Predictions of a model fitted to DFT for materials that may not exist.

## Ce4 Sb3 Se1 (P-6m2)
ML-PBEsol results
bulk elastic modulus: 59 GPa

## Al5B5P8O2 (Pnnm)
ML-r2SCAN results
bulk elastic modulus: 119 GPa

## Cs7 F23 Ga1 Te5 (P-1)
ML-r²SCAN+rVV10 results
bulk elastic modulus: 17.7 GPa

## C7 Fe2 Lu5 (Cmmm)
ML-r2SCAN results
bulk elastic modulus: 144 GPa

## Al1 Ga2 Pd1 Si4 (R-3m)
ML-r2SCAN results
bulk elastic modulus: 96 GPa

## La10 Pd1 Si5 (Pm-3m)
ML-r2SCAN results
bulk elastic modulus: 52 GPa

## Ag3 Co12 Rh1 (R-3m)
ML-r2SCAN results
bulk elastic modulus: 175 GPa

## K4Ba8SbAs3O4 (Pm)
ML-r²SCAN+rVV10 results
bulk elastic modulus: 34.6 GPa